Estimates, from a fitted model

# ML-estimated Debye temperature Θ_D [K]; ML-estimated hardness H [gigapascals]; ML-estimated shear modulus [gigapascals]
V₃P₂ [R-3m, #166]: 534 9.7 107
Ge4OPd6 [P63/mmc]: 239 4.93 36.8
BaPtF: 210 3.11 27.3
CeGa4As12: 288 5.0 36.0
Zr₅SrAs₃: 314 7.7 62
BKZr: 264 3.80 19.6
Er₅Ni₉Sn₇: 287 4.51 48.1
Sr₆HfSc₂Ga₂O₁₄: 445 8.0 64